Rough figures, taken from calculations and perturbed at random.

Within approximate HSE06, the energy of the highest-lying transition state in which the impurity atom moves for the F–vacancy pair moving on the O sublattice in LiTaO3 (lithium tantalate) (R3c, rhombohedral, charge state +1) comes to about 2.1 eV.
For La(i) diffusion in ZnO (zinc oxide) (P63mc, wurtzite, charge state +3) (remark: In r2SCAN a form with the displaced host atom further from the guest, or the host further rearranged, lies up to 0.5 eV below the lowest compact form), we find the approximate HSE06 E_mig for 3D diffusion to be 0.99 eV.
Evaluating the segregation energy per point defect for a Σ17(334) GB in Mo with C occupying interstitial position 1 with approximate r2SCAN gives -2.3 eV.
In approximate r2SCAN, the upper-bound estimate of the three-dimensional migration energy barrier associated with the C–vacancy pair moving on the O sublattice in La2O3 (lanthanum oxide) (P-3m1, hexagonal, charge state 0) is about 1.0 eV.
The valence band lineup (Si0.71875Ge0.28125 measured from Si0.5Ge0.5) obtained with approximate HSE06 + spin-orbit coupling for the Si1−xGex (x = 0.28125)–Si1−xGex (x = 0.5) heterointerface (substrate: Si0.5Ge0.5(001)) is about 0.0 eV.
Approximate r2SCAN | Si migration by the interstitial mechanism in La2O3 (P-3m1, hexagonal, charge 0) | migration energy for two-dimensional diffusion in the (0 0 1) plane | about 1.01 eV
Method: approximate r2SCAN; property: energy of the highest-lying transition state in which the impurity atom moves; structure: the Y–vacancy pair moving on the Ti sublattice in TiO2 (titanium dioxide) (P42/mnm, rutile, charge state -5) (remark: The guest and the vacancy have formal charges of one sign, so they may repel, and be kept together only by the definition); value: 1.61 eV.
What does approximate HSE06 + spin-orbit coupling give for the valence band lineup (InP measured from In0.9375Al0.0625As0.5P0.5) of the InP–In0.9375Al0.0625As0.5P0.5 heterointerface (substrate: InP(001))? about -0.45 eV.
Using approximate PBE0, we find that the (−1/+1) defect level above the top of the valence band for the N–B complex (N(O)–B(Si)) in hafnon (hafnium silicate) (remark: B_Si–N_O(+1) has rearranged away from the named sites) is 3.07 eV.
System: substitutional N on Ge or Si sites at the Ge/Si0.25Ge0.75(001) interface (1.59×10¹⁴ per cm²) (remark: another sort of site lies lower; the alloy is an ordered stand-in); functional: approximate HSE06; E(solute at interface) − E(solute in bulk Si0.25Ge0.75): about -0.01 eV.
System: the Be–Li complex (Be(i)–Li(Ga)) in alpha-gallium nitride (remark: Li_Ga–Be_i can rearrange into a lower defect); functional: approximate HSE06; Eb for Li(Ga)^-1 + Be(i)^+2 -> (Li(Ga)–Be(i))^+1 (isolated defects minus complex): 3.29 eV.
The approximate r2SCAN functional places the acceptor ionization energy (−1/0) for the C–C complex (C(N)–C(N)) in Si2N2O (disilicon dinitride oxide) (Cmc21) at 1.5 eV.
For the (−4/−1) defect level above the top of the valence band of the vacancy–Hf complex (Va(Si)–Hf(Si)) in alpha-quartz silica (remark: the host may rearrange around Hf_Si–v_Si(-1); Hf_Si–v_Si(-4) can rearrange into a lower defect; Hf_Si–v_Si(-4) has rearranged away from the named sites; Hf_Si–v_Si(-4) may not be converged; Hf_Si–v_Si can rearrange into a lower defect), approximate r2SCAN yields about 5.1 eV.
For the vacancy–Al complex (Va(N)–Al(Si)) in Si2N2O (disilicon dinitride oxide) (Cmc21) (remark: Al_Si–v_N can rearrange into a lower defect), we find the approximate HSE06 metastable donor ionization energy (0/+1) to be about 6.1 eV.
The (0/+1) defect level above the top of the valence band for the W–La complex (W(Hf)–La(Zr)) in ordered Hf0.5Zr0.5O2 (Pc, an ordered alloy), according to approximate PBE0, is 3.8 eV.
For B for Si in plane 3 (site 1, with 4 Si as neighbours) at a contact of amorphous Ti0.50Si0.50 on Si, sample 22, we find the approximate r2SCAN (Ansatz, unrelaxed) change in n-type Schottky barrier height to be about 0.73 eV.
Approximate r2SCAN | B substituting for Ge or Si at the Si0.5Ge0.5/Si(001) heterointerface (1.69×10¹⁴ per cm²) (remark: the alloy is an ordered stand-in) | E(impurity in Si0.5Ge0.5) − E(impurity in Si) | -0.2 eV
